Surrogate-model predictions

{"formula": "Pnma PtSi(100) on Pnma GeSe(100)", "xc": "estimated r²SCAN+rVV10", "remark": "this method failed a lab check: work of separation", "work of separation (WoS) [J/m^2]": 1.1}
{"formula": "LaPd3(111) [Pm-3m]/BiNbO4(010) [Pnna] stack", "xc": "estimated r²SCAN+rVV10", "remark": "this method failed a lab check: work of separation", "work of separation (WoS) [J/m^2]": 1.8}